Estimates, from a fitted model

For each compound: ML-estimated compression modulus [GPa]; ML-estimated thermal conductivity [W/m·K]; ML-estimated average atomic volume [Å³ per atom]; ML-estimated formation enthalpy [eV atom⁻¹]; ML-estimated fusion temperature [K]
Mg$_{0.19}$Fe$_{2.81}$O$_4$: 180 7.7 10.41 -1.77 1724
CuH$_4$SO$_6$ (C2/c): 37 2.40 9.34 -1.20 642
Ti$_3$Al$_{0.99}$Co$_{0.11}$C$_{1.8}$: 160 27.8 12.82 -0.82 2361
Mn2RhN2Br (C2/c): 77 5.5 14.94 -0.43 1383
LiAgO2: 69 6.4 10.86 -0.90 1028
BRh (Pnma): 270 32.7 9.86 -0.42 2000
PbNa$_4$Cl$_6$: 21 0.73 25.2 -1.80 788
Ag$_4$OF$_6$: 49 1.48 13.92 -0.99 725